Calculated results with some random noise added

approximate HSE predicts that a Hf–S defect pair (Hf_Al–S_N) in wurtzite AlN has a (2+/+) CTL above the VBM of 3.76 eV.
approximate HSE predicts that Y on Hf's site next to a vacancy of O in HfO2 [Pca21] has a (2+/+) CTL above the VBM of 0.69 eV.
approximate HSE predicts that a P–H defect pair (P_Si–H_i) in alpha-quartz O2Si (remark: the host may rearrange around P_Si–H_i(-2)) has a (0/2-) CTL above the VBM of 7.19 eV.